Predictions of a model fitted to DFT for known or invented materials:

At the ML-r2SCAN shifted to the HSE06 gap + spin-orbit coupling level, CsRb2YBr6 (cesium rubidium yttrium bromide) in C2 shows a refractive index at 589 nm of 1.68.
At the ML-r2SCAN level, NPtV in P-62m (remark: probably metallic, and in good metals electrons carry most of the heat) shows a minimum lattice thermal conductivity of 1.27 W/(m K).
At the ML-r2SCAN level, Sc2SiTe in P63/mmc shows a cohesive energy with spin-orbit coupling of 4.77 eV/atom.
At the ML-r2SCAN level, BaLa2Ge3P3Ir4Rh2 in P4/nmm shows an absorption of a small sphere in water (400 to 700 nm) of 14.3 μm²/μm³.
According to ML-HSE06, Tl2Sb8MoP6S9 in P1 has an estimated least direct gap of 1.20 eV.
According to ML-r2SCAN, Zn3FeTi4O12 (zinc iron titanium oxide) in R3 has a zero point energy of 66.4 meV/atom.
At the ML-r2SCAN level, Fe3RhZn4 intermetallic in P4/mmm shows a lead of parallel spins over the best other order of 9 meV per magnetic atom.
At the ML-r2SCAN+rVV10 level, Ca3Se2Te in C2/c shows a highest phonon frequency of 257 cm-1.